Estimated by a model fitted to DFT

## orthorhombic PdGe (101)/chalcopyrite MgGeAs2 (110)
ML-predicted r2SCAN+rVV10 results
remark: this method failed a lab check: work of separation
work of separation: 1.46 J m-2

## hexagonal InN (0001)B/wurtzite-stannite Cu2ZnSiS4 (010)
ML-predicted r2SCAN+rVV10 results
work of separation: 1.12 J m-2

## cubic ZrRh3 (111)/cubic BP (110)
ML-predicted r2SCAN+rVV10 results
remark: this method failed a lab check: work of separation
work of separation: 3.42 J m-2

## NbC (001) (rock salt type) with a CuAu (101) overlayer
ML-predicted r2SCAN+rVV10 results
remark: this method has passed no lab check, and failed one on pairs that react
work of separation: 1.95 J m-2

## α-Ta (110)/cubic YIr2 (111)
ML-predicted r2SCAN+rVV10 results
work of separation: 4.2 J m-2

## B2 ErMg (100)/tetragonal NbP (001)
ML-predicted r2SCAN+rVV10 results
work of separation: 3.33 J m-2

## hexagonal BaAg5 (10-10)/tetragonal MgSiAs2 (001)
ML-predicted r2SCAN+rVV10 results
remark: this method failed a lab check: work of separation
work of separation: 1.49 J m-2

## Fm-3m LaS(100) on I4/mmm Sr4As2O(001)
ML-predicted r2SCAN+rVV10 results
remark: this method failed a lab check: work of separation
work of separation: 0.63 J m-2

## orthorhombic MoP2 (111)/fcc Cu (111)
ML-predicted r2SCAN+rVV10 results
work of separation: 2.72 J m-2

## hexagonal Nb3Se4 (10-10)/tetragonal AlGaAs2 (100) [zincblende (110)]
ML-predicted r2SCAN+rVV10 results
remark: this method failed a lab check: work of separation
work of separation: 0.97 J m-2

## tetragonal TaMoN (001)/cubic ZnSe2 (110)
ML-predicted r2SCAN+rVV10 results
remark: this method failed a lab check: work of separation
work of separation: 1.41 J m-2

## CsCl-type YbIn (100)/cubic LuRh2 (111)
ML-predicted r2SCAN+rVV10 results
work of separation: 3.26 J m-2

## fcc Pt (111)/monoclinic Sr2Ru3O10 (100)
ML-predicted r2SCAN+rVV10 results
work of separation: 1.18 J m-2

## antifluorite Rh2P (100)/orthorhombic Ca2Si (001)
ML-predicted r2SCAN+rVV10 results
remark: this method failed a lab check: work of separation
work of separation: 3.42 J m-2

## tetragonal CoPt (001)/monoclinic BiO2 (111)
ML-predicted r2SCAN+rVV10 results
remark: this method failed a lab check: work of separation
work of separation: 3.51 J m-2

## Fm-3m SrO(100) on Fd-3m ZnAl2O4(100)
ML-predicted r2SCAN+rVV10 results
work of separation: 1.48 J m-2

## P4mm BaTiO3(100) on R-3m NaHoS2(10-14)
ML-predicted r2SCAN+rVV10 results
work of separation: 1.73 J m-2

## NaTl-type LiGa (111)/tetragonal Mn2Au (103)
ML-predicted r2SCAN+rVV10 results
work of separation: 1.65 J m-2

## cubic ZnGa2O4 (100)/cubic CsCl (100)
ML-predicted r2SCAN+rVV10 results
work of separation: 0.99 J m-2

## orthorhombic Pd3S (111)/hexagonal NbN (10-11)
ML-predicted r2SCAN+rVV10 results
work of separation: 3.66 J m-2

## B2 VTc (110)/cubic InSb (100)
ML-predicted r2SCAN+rVV10 results
remark: this method failed a lab check: work of separation
work of separation: 2.52 J m-2

## bcc Nb (100)/hexagonal Tb (10-11)
ML-predicted r2SCAN+rVV10 results
work of separation: 2.91 J m-2

## cubic LaSb (100)/β-W (100)
ML-predicted r2SCAN+rVV10 results
work of separation: 2.44 J m-2

## fcc Pb (100)/β-W (100)
ML-predicted r2SCAN+rVV10 results
work of separation: 2.63 J m-2